About these data: all values are estimated by a machine-learned model of the named method and are neither calculated nor measured. Some random noise has been added.

The table lists the ML-estimated HSE06 defect binding energy (pair and separate parts all uncharged, positive means bound) for a pair of adjacent defects in CdTe (F-43m) comprising the Cr interstitial and an interstitial vanadium atom as about 4.1 eV.
Going by ML-estimated HSE06, the binding energy (energy released when two neutral defects form a neutral pair) for Se on the S sublattice and one Mo atom in an interstitial position in adjacent positions in the ZnS lattice should be 0.7 eV.
Our ML-estimated HSE06 estimate of the binding energy for SiO2 containing Sb on the O sublattice and the Ga-on-Si substitution as nearest neighbours (remark: all defects neutral) is 2.0 eV.
If you need the pair binding energy (energy of the isolated neutral defects minus that of the neutral pair) for the P-on-O substitution paired with the W_i defect at nearest-neighbour distance in crystalline InGaZnO4, with Ga and Zn ordered in rows, ML-estimated HSE06 gives 3.03 eV.
If you need the pair binding energy (energy of the isolated neutral defects minus that of the neutral pair) for rutile SnO2 with As at a site normally held by Sn sitting right next to a single S atom replacing O, ML-estimated HSE06 gives 0.1 eV.
For the complex binding energy (sum of the two neutral formation energies minus that of the neutral pair) for the nearest-neighbour pair of a single Nb interstitial and Zn on the Ge sublattice in quartz-type GeO2, the ML-estimated HSE06 value is 7.93 eV.
With the ML-estimated HSE06 functional, the pair binding strength (energy by which the neutral pair lies below its separate neutral constituents) for the 1NN complex of one Zr atom in an interstitial position with Se occupying one O site in BeO (P63mc) works out to 0.18 eV.
As for the Cr_Si substitutional defect with an interstitial Mn atom as its nearest neighbour in zircon, ZrSiO4 (remark: all defects neutral), the pairwise binding energy with ML-estimated HSE06 comes out at about 4.7 eV.
The table lists the ML-estimated HSE06 complex binding energy (sum of the two neutral formation energies minus that of the neutral pair) for Re on the Zn sublattice and Hf occupying one Zn site side by side in zinc-blende ZnS as about 1.5 eV.
The ML-estimated HSE06 number for the defect-defect binding energy of the nearest-neighbour configuration of Bi occupying one O site and Se substituting for O in rutile GeO2 (remark: all defects neutral) is 0.3 eV.
The entry for the Co-on-W substitution as a nearest neighbour of an added Cu atom on top of the layer in monolayer WSe2 records the ML-estimated HSE06 binding energy (separated minus paired, all defects neutral) as about 2.5 eV.
When the 1NN complex of La occupying one Ca site with interstitial B in CaF2 (remark: all defects neutral) is treated with ML-estimated HSE06, the pair binding energy is about 1.1 eV.
The table lists the ML-estimated HSE06 binding energy (energy released when two neutral defects form a neutral pair) for the nearest-neighbour pair of one Li atom in place of a host Sn atom and an empty Sn lattice site in SnO2 as -0.5 eV.
